Estimates, from a fitted model

# ML-estimated highest optical mode frequency [cm⁻¹]; ML-estimated volume per atom [Å³]; ML-estimated thermal conductivity [W/(m K)]; ML-estimated Debye temperature [K]
AgGa5Se8: 279 24.5 1.64 230
Nb3NiSe6 (P6322, #182): 297 19.36 2.28 273
Gd3S10: 478 21.4 2.64 264
Rb2Sc8O13: 735 13.31 4.36 550
ScHS: 966 12.87 8.9 577
CsTb7Br12: 215 31.9 0.72 165
Rb2Ce2Zr3O10: 724 15.32 2.39 422
Sr4Y2O7: 576 16.29 1.97 422
Na3V3PdO3F14: 936 13.88 1.25 277
SrY0.2B3.8O7: 1480 10.54 3.42 572
CsFe1.96Ni0.04Te3: 259 32.2 1.48 144
Nd2MoO6: 870 14.02 2.45 367
CNF: 2383 15.10 4.28 185
FeAs2O4: 816 14.32 2.49 306
V2P0.92S0.08C: 688 11.14 29.7 718
TlSe0.7S0.3: 265 27.6 0.420 129